Estimates from a network trained on simulations for known or invented materials (not first-principles results):

Compound  Functional  Remark  Formation energy [eV per atom]
glassy Te0.8Mg0.2O1.8  ML-r²SCAN+rVV10  a learned potential made the glass  -1.36
glassy As0.11Te0.89  ML-r²SCAN+rVV10  a learned potential made the glass  0.14
glassy Si0.59Sr0.18Al0.12B0.11O1.705  ML-r²SCAN+rVV10  a learned potential made the glass  -3.04
glassy Nb0.41Te0.52S0.07  ML-r²SCAN+rVV10  a learned potential made the glass  -0.35
glassy In0.71W0.2Sn0.09O1.845  ML-r²SCAN+rVV10  a learned potential made the glass  -1.91
amorphous Al70Si21B9 oxynitride with 76% N  ML-r²SCAN+rVV10  a learned potential made the glass  -1.67
glassy B-H (9 at.% H, balance B, density 3.457 g/cm³)  ML-r²SCAN+rVV10  a learned potential made the glass  0.28
glassy Ge0.05P0.1Te0.16Se0.69  ML-r²SCAN+rVV10  a learned potential made the glass  0.04
glassy La0.43Hf0.4Si0.09Zr0.08O1.785  ML-r²SCAN+rVV10  a learned potential made the glass  -3.70
glassy Ti0.77Ge0.23O2  ML-r²SCAN+rVV10  a learned potential made the glass  -2.92
glassy Ge0.27Te0.35Se0.38  ML-r²SCAN+rVV10  a learned potential made the glass  -0.07
amorphous Ta59Pb41 oxide  ML-r²SCAN+rVV10  a learned potential made the glass  -2.56